Machine-learning estimates, not calculations

a film of Ru(0001) on M′-fergusonite-structured YTaO₄(010) was studied in ML-estimated r²SCAN+rVV10 (remark: this method failed a lab check: a work of adhesion's change between two substrates), where its interface separation energy equals 1 J m⁻².
Imm2 Cu₂SnTe₃(010) grown on Pbcn CaB₂O₄(001) was studied in ML-estimated r²SCAN+rVV10 (remark: this method failed a lab check: work of separation), where its work of separation per unit area equals 0.26 J m⁻².
F4̄3m CdSe(110) grown on P4/nmm BaHBr(001) was studied in ML-estimated r²SCAN+rVV10, where its work of separation per unit area equals 0.25 J m⁻².
P6₃/mmc Nb₂AlC(0001) grown on Fd3̄m PrMg₂(111) was studied in ML-estimated r²SCAN+rVV10, where its work of separation per unit area equals 2.91 J m⁻².